- InAs/MgS₀.₄₃₇₅Te₀.₅₆₂₅ on a (110) GaSb substrate: ML-HSE06 with spin–orbit coupling (remark: this method failed a lab check) valence band offset (InAs relative to MgS₀.₄₃₇₅Te₀.₅₆₂₅) 0.98 eV
- a-HfO₂ with a CoCr overlayer: ML-r²SCAN (remark: a learned potential made the glass) unrelaxed work of separation 2.59 J/m2
- Hf₆Zn₃N (space group P6₃/mmc, No. 194): ML-HSE predicted band gap 0.00 eV
- Ba4InReO8 (space group Cmmm): ML-r2SCAN+D4 formation energy from the elements -2.58 eV/atom
- Cs2TiGeO5 (space group P4/nmm), (001) surface: ML-r²SCAN ionization potential 3.09 eV
- 1L ZrS₃ contacted by HfSiS: ML-r2SCAN+rVV10 unrelaxed work of separation W_sep 0.31 J/m2
- W(110) on LiNbO3(11−20) (lithium niobate structure): ML-r2SCAN+rVV10 (remark: this method failed a lab check) ideal work of separation 2.18 J/m2
- CaLuAl8BO14 (space group R3): ML-HSE high-frequency relative permittivity 3.09
- a-SiO₂/a-HfO₂ heterostructure with a ternary oxide interlayer of 50 cation% Gd and 50 cation% Th: ML-r²SCAN (remark: a learned potential made the glass; this method failed a lab check; the HfO2 is largely crystalline) Vth change -0.404 V
- Ca5(SmO3)3F (space group Cm), (010) surface: ML-r²SCAN surface energy per unit area 1.23 J/m2
- Hf2ZrPd4Sb4 (space group Pm): ML-r²SCAN plasma energy 1.13 eV
- glassy (SnO₂)₀.₄₇₇(Ga₂O₃)₀.₁₆₃(BaO)₀.₂₀₉(MgO)₀.₁₅₁: ML-r2SCAN+rVV10 (remark: a learned potential made the glass) Young's modulus (Y) 95 GPa
- cubic KBr(100) deposited on tetragonal Ba₃SiO₅(110): ML-r2SCAN+rVV10 with HSE06 band edges valence band offset (KBr relative to Ba₃SiO₅) -1.61 eV
- VRuRhAl (space group F4̄3m, No. 216): ML-r²SCAN plasma energy 2.52 eV
- LaCuGe₃ (space group I4mm, No. 107): ML-r²SCAN K_0 87 GPa
- orthorhombic SrZrO₃(010) with a bcc Nb(110) overlayer, lattice match 2: ML-r2SCAN+rVV10 with HSE06 band edges (remark: this method failed a lab check) n-type Schottky barrier 1.25 eV